Estimates for ideal, clean interfaces

surrogate r2SCAN+rVV10 gives Pm-3m YbPd(110) on R-3c Al2O3(01-12) (remark: this method failed a lab check: work of separation) a work of separation of 1.6 J/m2.
surrogate r2SCAN+rVV10 gives dititanium nitride (101) covered by iron(110) (remark: this method has passed no lab check, and failed one on pairs that react) a work of separation of 3.4 J/m2.
surrogate r2SCAN+rVV10 gives Pnma MoGe2(001) on I41md TaAs(101) a work of separation of 3.6 J/m2.
surrogate r2SCAN+rVV10 gives trigonal discandium carbide (0001) with an orthorhombic niobium monoboride (001) overlayer a work of separation of 3 J/m2.
surrogate r2SCAN+rVV10 gives yellow thallium iodide (111) with an orthorhombic indium(I) iodide (111) overlayer a work of separation of 0.4 J/m2.
surrogate r2SCAN+rVV10 predicts that hexagonal zinc(0001) with a NaCl-type thorium monophosphide (100) overlayer has a work of separation of 1.4 J/m2.
surrogate r2SCAN+rVV10 gives anti-K2NiF4-type Ca<sub>4</sub>Bi<sub>2</sub>O(001) with a tetragonal tin(110) overlayer (remark: this method failed a lab check: work of separation) a work of separation of 0.7 J/m2.
surrogate r2SCAN+rVV10 gives face-centered cubic aluminum(110) with a hexagonal hafnium diboride (10-11) overlayer a work of separation of 2.7 J/m2.
surrogate r2SCAN+rVV10 gives hexagonal Pm(0001) with a cubic HoTl(111) overlayer a work of separation of 2 J/m2.
surrogate r2SCAN+rVV10 gives Sn-terminated calcium stannate (010) covered by beryllium(0001) (remark: this method failed a lab check: a work of adhesion's change between two substrates) a work of separation of 2.3 J/m2.
surrogate r2SCAN+rVV10 gives zircon-type thorium silicate (110) with an orthorhombic nickel monosilicide (011) overlayer (remark: this method failed a lab check: work of separation) a work of separation of 1.4 J/m2.
surrogate r2SCAN+rVV10 gives P63/mmc LiO(11-20) on Pmc21 AlGaN2(100) [wurtzite (11-20)] a work of separation of 1.7 J/m2.
surrogate r2SCAN+rVV10 predicts that cubic potassium hexachloroplatinate (100) with a face-centered cubic palladium(111) overlayer (remark: this method failed a lab check: work of separation) has a work of separation of 0.4 J/m2.
surrogate r2SCAN+rVV10 predicts that cubic LaMg(110) with a fluorite-type PtIn<sub>2</sub>(111) overlayer has a work of separation of 2.1 J/m2.
surrogate r2SCAN+rVV10 gives C49 zirconium disilicide (010) with a hexagonal LaZn<sub>5</sub>(10-10) overlayer a work of separation of 2.9 J/m2.
surrogate r2SCAN+rVV10 predicts that cubic germanium(110) with a bcc chromium(100) overlayer (remark: this method failed a lab check: work of separation) has a work of separation of 2.7 J/m2.